Machine-learning estimates, not calculations

According to ML-r²SCAN+rVV10, a Pb (001)/NbO (110) stack (remark: this method has passed no lab check, and failed one on pairs that react) has a work of separation (WoS) of 1.79 J/m².